Values estimated by a neural network for materials that may not exist (not simulated directly):

[ML-r²SCAN+rVV10] tetragonal BaTiO₃(100) with a cubic ScAs(100) overlayer, coincidence cell 2 (remark: this method failed a lab check): work of separation = 1.31 J/m²
[ML-r²SCAN+rVV10] CaAsTe (Pnma, #62), temperature: 300 K: isotopically pure lattice thermal conductivity = 2.13 W/(m K)
[ML-r²SCAN+rVV10] ErNaSe₂ (R3̄m, #166): bulk modulus = 46.0 GPa
[ML-G0W0 with spin-orbit coupling] Ga₄Fr₁₂SbP₁₅ (I4̄3m, #217): estimated band gap = 2.07 eV
[ML-HSE06] bismuth indate (Ama2, #40): electronic permittivity = 4.89
[ML-r²SCAN+rVV10] cubic TiC(100) with a cubic CoCr₂O₄(100) overlayer (remark: this method failed a lab check): work of separation = 2.16 J/m²
[ML-r2SCAN] cadmium selenate (Pmn2₁, #31) (remark: without LO-TO splitting): highest zone-center phonon = 919 cm⁻¹
[ML-r2SCAN] CaGeSiO5 (P2/c): formation energy = -2.74 eV per atom